ML estimates (not calculations).

C18H6F6N2O4 in P21/c by ML-r²SCAN+rVV10 shifted to the HSE06 gap → birefringence at 589 nm 0.66
ScTaV6Ge2As6 in P3m1, #156 by ML-r2SCAN → Young's modulus 207 GPa